# Surrogate-model predictions (not first-principles results)

With ML-r2SCAN with HSE06's shift, we obtain for amorphous S₁₀Sb₁₂Se₇₈ (remark: a learned potential made the glass; this method failed a lab check) an estimated Tauc gap of 1.4 eV.
With ML-r2SCAN with HSE06's shift, we obtain for amorphous Si45Al43Bi12 oxide (remark: a learned potential made the glass; this method failed a lab check) an estimated Tauc gap of 4.9 eV.
With ML-r2SCAN with HSE06's shift, we obtain for amorphous Si₀.₄₆Sr₀.₃₂Al₀.₂₂OxNy (N/(N+O) = 0.2) (remark: a learned potential made the glass; this method failed a lab check) an estimated Tauc gap of 5.1 eV.
With ML-r2SCAN with HSE06's shift, we obtain for amorphous La₀.₉₄W₀.₀₆OxNy (N/(N+O) = 0.17) (remark: a learned potential made the glass; this method failed a lab check) an estimated Tauc gap of 3.2 eV.
With ML-r2SCAN with HSE06's shift, we obtain for amorphous Si50Ba27Zr23 oxide (remark: a learned potential made the glass; this method failed a lab check) an estimated Tauc gap of 5.8 eV.
Calculations on amorphous Ti74Mg14Si12 oxide with ML-r2SCAN with HSE06's shift (remark: a learned potential made the glass; this method failed a lab check) yield an estimated Tauc gap of 4.1 eV.
With ML-r2SCAN with HSE06's shift, we obtain for amorphous Hf68Ba32 oxynitride with 50% N (remark: a learned potential made the glass; this method failed a lab check) an estimated Tauc gap of 3.1 eV.
With ML-r2SCAN with HSE06's shift, we obtain for amorphous La₀.₆₄Al₀.₃₆OxNy (N/(N+O) = 0.54) (remark: a learned potential made the glass; this method failed a lab check) an estimated Tauc gap of 3.0 eV.